ML estimates for materials that may not exist (not calculations):

1. chalcopyrite AgInTe2(110)/monoclinic Y2SiO5(20-1) heterostructure: ML-r2SCAN+rVV10 with HSE06 band edges hole barrier from the film into the substrate 2.99 eV